Estimated by a model fitted to DFT

monoclinic hafnium oxide, Li–Ta defect pair (Li<sub>i</sub>–Ta<sub>Hf</sub>)
functional: ML-estimated HSE06 hybrid DFT
E<sub>bind</sub> ((Ta<sub>Hf</sub>–Li<sub>i</sub>)<sup>••</sup> from Ta<sub>Hf</sub><sup>•</sup> + Li<sub>i</sub><sup>•</sup>, positive if bound): -0.13 eV

4H-silicon carbide, F–K defect pair (F<sub>i</sub>–K<sub>Si</sub>)
functional: ML-HSE06 hybrid DFT
E<sub>bind</sub> ((K<sub>Si</sub>–F<sub>i</sub>)<sup>×</sup> from K<sub>Si</sub>′ + F<sub>i</sub><sup>•</sup>, positive if bound): 2.44 eV